Pb₃La₅S (112̄0) [P6₃/mcm] | ML-r²SCAN | surface energy per unit area 0.9 J m-2
Ca7YRh8 [Pm-3m], (211) surface | ML-r²SCAN | surface energy per unit area 1.1 J m-2